Surrogate-model predictions

wurtzite GaN (P63mc), La_Ga-N_i complex
functional: ML-predicted HSE06
remark: shallow levels aren't counted
E_C − ε(+3/+2): 2.81 eV

zinc-blende ZnS (F-43m), Cl on S's site next to In on Zn's site
functional: ML-estimated HSE06
binding energy with the Fermi level at mid-gap: -0.51 eV

Hf0.5Zr0.5O2 in hafnia's polar orthorhombic form, with Hf and Zr in alternate (001) planes, Hf vacancy paired with a V_Zr vacancy
functional: ML-predicted HSE06
stabilization energy of the pair in v_Hf(-1) + v_Zr(-2) → v_Hf–v_Zr(-3): 1.23 eV

HfO2, Si_i in charge state +2, monoclinic
functional: ML-estimated r2SCAN
migration barrier: 2.59 eV

diamond-cubic Ge (Fd-3m), Li on Ge's site next to N on Ge's site
functional: ML-predicted HSE06
association energy for Li_Ge(-1) + N_Ge(+1) → Li_Ge–N_Ge(0): 1.92 eV

wurtzite AlN, Hf on Al's site next to interstitial K
functional: ML-estimated HSE06
remark: shallow levels aren't counted
transition level for +2/+1 relative to the VBM: 4.15 eV

4H-SiC, Pt_C substitution next to silicon replacing a carbon atom
functional: ML-predicted HSE06
pair binding energy at total charge +3: 0.44 eV

alpha-Al2O3 (R-3c), nearest-neighbor pair of Ge in place of one Al atom and Al at an O site
functional: surrogate HSE06
remark: shallow levels aren't counted
E_C − ε(-1/-2): 2 eV